Q: What does ML-r²SCAN with HSE06's shift give for amorphous Sc$_{32.1}$Si$_{6.6}$O$_{61.3}$ (remark: a learned potential made the glass; this method failed a lab check)?
A: The predicted Tauc gap is 5.59 eV.

Q: What does ML-r²SCAN with HSE06's shift give for amorphous Si$_{29.7}$Hf$_{3.7}$O$_{66.7}$ (remark: a learned potential made the glass; this method failed a lab check)?
A: The predicted Tauc gap is 6.68 eV.